ML estimates (not first-principles results)

Ba2MnZrSe5 (Cmc21) by ML-r2SCAN+rVV10 -> normalized volume derivative of the magnetic moment, (V/M)(dM/dV) 0.1
tetragonal AuMnSn5 (P4/mmm) by ML-r2SCAN -> normalized volume derivative of the magnetic moment, (V/M)(dM/dV) 0.7
Sr6FeIn(BO3)6 (P-1) by ML-r2SCAN+U -> normalized volume derivative of the magnetic moment, (V/M)(dM/dV) 0.0
cubic Ca3CuO4 (Pm-3m) by ML-r2SCAN+U -> normalized volume derivative of the magnetic moment, (V/M)(dM/dV) 0.2